Machine-learning estimates, not calculations

compound, space group, system, functional, remark, result
tungstenite (tungsten disulfide), "P63/mmc, hexagonal", Te_S-Mg_W associate, ML-DFT-HSE06, -, "binding energy Eb (Mg_W′′ + Te_S^× -> (Mg_W-Te_S)′′, energy released on pairing) 0.22 eV"
4H-silicon carbide, -, Ni_i-Ga_C associate, ML-predicted DFT-HSE06, shallow levels aren't counted, (0/+1) CTL above the VBM 1.1 eV
wurtzite aluminum nitride, -, Fe_i-V_N associate, estimated DFT-HSE06, shallow levels aren't counted, (0/+1) CTL above the VBM 3.72 eV
alpha-gallium nitride, -, In_Ga-Cu_Ga associate, ML-predicted DFT-HSE06, shallow levels aren't counted, (−1/0) CTL above the VBM 0.71 eV
BN, F-43m, Si on N's site next to Sr on B's site, ML-predicted DFT-HSE06, -, "binding energy Eb (Si_N^••• + Sr_B^• -> (Si_N-Sr_B)^••••, energy released on pairing) 4.47 eV"
WSe2, P63/mmc, "Au migration by the interstitial mechanism, bulk 2H, charge +1", estimated DFT-r2SCAN, -, migration barrier 0.86 eV
β-gallium oxide, -, "vacancy-assisted diffusion of substitutional carbon on oxygen sites, q = -2", surrogate DFT-r2SCAN, -, migration barrier 3.53 eV
low quartz (silica), -, F_i-Ca_Si associate, ML-predicted DFT-HSE06, -, "binding energy Eb (Fermi level in the middle of the gap, energy released on pairing) -0.26 eV"
diamond (carbon), -, Ni_i-Al_C associate, ML-predicted DFT-HSE06, -, "binding energy Eb (Al_C′ + Ni_i^• -> (Al_C-Ni_i)^×, energy released on pairing) 1.91 eV"
alpha-alumina, "R-3c, rhombohedral", V_Al-Be_Al associate, ML-DFT-HSE06, shallow levels aren't counted, (−3/−2) CTL above the VBM 2.18 eV
rutile titanium dioxide, -, V_Ti-Sc_Ti associate, ML-estimated DFT-HSE06, -, "binding energy Eb (neutral pair from neutral constituents, energy released on pairing) 0.36 eV"
diamond-cubic Ge, Fd-3m, interstitial Fe next to interstitial Mn, ML-DFT-HSE06, shallow levels aren't counted, (+1/+2) CTL above the VBM 0.19 eV
magnesium oxide (MgO), "Fm-3m, cubic", Cu_Mg-B_Mg associate, ML-estimated DFT-HSE06, -, "binding energy Eb (neutral pair from neutral constituents, energy released on pairing) 3.19 eV"
HfZrO4, Pc, "Na on Hf's site next to interstitial Zr, an ordered alloy", ML-DFT-HSE06, -, "binding energy Eb (Na_Hf′′′ + Zr_i^× -> (Na_Hf-Zr_i)′′′, energy released on pairing) 0.71 eV"
zirconium silicate (ZrSiO4), "I41/amd, tetragonal", Li_Zr-La_Zr associate, surrogate DFT-HSE06, shallow levels aren't counted, (−2/−1) CTL below the CBM 5.05 eV
ZrO2, P21/c, "N migration by the interstitial mechanism, monoclinic, charge -1", estimated DFT-r2SCAN, -, migration barrier 1.88 eV